Rough figures, taken from calculations and perturbed at random.

The approximate r²SCAN binding energy (positive if they attract) (As_Si(+1) + F_i(-1) → As_Si–F_i(0)) for a pair made of a fluorine interstitial defect and arsenic replacing silicon in alpha-quartz SiO2 (P3_221) (remark: F_i can rearrange into a lower defect) is about 1.33 eV.
With the approximate HSE06 functional, the binding energy (positive if they attract) (Zr_In(+1) + O_i(-2) → Zr_In–O_i(-1)) for a pair made of an oxygen interstitial and zirconium replacing indium in bixbyite In2O3 works out to 1.59 eV.
The approximate PBE0 prediction for the binding energy (positive if they attract) (Si_Y(-1) + Si_Y(+1) → Si_Y–Si_Y(0)) of a pair made of silicon replacing yttrium and silicon replacing yttrium in cubic Y2O3 (Ia-3) (remark: the host may rearrange around Si_Y–Si_Y(0)) is about 0.95 eV.
Our approximate HSE06 estimate of the binding energy (positive if they attract) (Sc_Ti(-1) + v_Sr(-2) → Sc_Ti–v_Sr(-3)) for a pair made of a strontium-site vacancy and scandium replacing titanium in tetragonal SrTiO3 (I4/mcm) (remark: sensitive to the host's soft mode; the perfect host can distort, which the reference lacks) is -0.21 eV.
Q: What is the approximate HSE06 binding energy (positive if they attract) (C_Ge(0) + P_Ge(+1) + 2 e⁻ → C_Ge–P_Ge(-1)) for a pair made of substitutional phosphorus and substitutional carbon in diamond-cubic Ge? A: about 0.10 eV.
The predicted binding energy (positive if they attract) (Ga_Al(0) + Cu_i(+1) → Ga_Al–Cu_i(+1)) for a pair made of a copper interstitial defect and gallium replacing aluminum in alpha-Al2O3 (R-3c), using approximate HSE06, is 0.18 eV.
In the approximate HSE06 description of a pair made of a fluorine interstitial defect and barium replacing hafnium in monoclinic HfO2 (P2_1/c) (remark: Ba_Hf–F_i can rearrange into a lower defect; the host may rearrange around Ba_Hf(+1); a lower state of Ba_Hf(+1) may be missing; F_i(+1) can rearrange into a lower defect; F_i can rearrange into a lower defect), the binding energy (positive if they attract) (Fermi level at the host's own trapped hole's level) is 0.64 eV.
Modelling Y on Hf's site next to interstitial Cu in monoclinic HfO2 (P21/c) with approximate r²SCAN, one finds that the binding energy (positive if they attract) (Y_Hf(-1) + Cu_i(+1) → Y_Hf–Cu_i(0)) is 0.2 eV.
The approximate PBE0 prediction for the binding energy (positive if they attract) (C_O(+5) + W_In(+3) → C_O–W_In(+8)) of a pair made of tungsten replacing indium and carbon replacing oxygen in c-In2O3 (remark: the host may rearrange around C_O–W_In(+8); C_O–W_In(+8) may not be converged; C_O(+5) may not be converged; a level of C_O–W_In may be missing) is about -4.27 eV.
Here the binding energy (positive if they attract) (Fermi level at the conduction band's bottom) for a pair made of a zinc-site vacancy and a zinc-site vacancy in zinc blende ZnSe (remark: v_Zn–v_Zn can rearrange into a lower defect) is given by approximate HSE06 as -1.53 eV.
In the case of a pair made of silicon replacing lanthanum and aluminum replacing lanthanum in hexagonal La2O3, the binding energy (positive if they attract) (Al_La(0) + Si_La(-1) → Al_La–Si_La(-1)) from approximate r²SCAN is 0.7 eV.
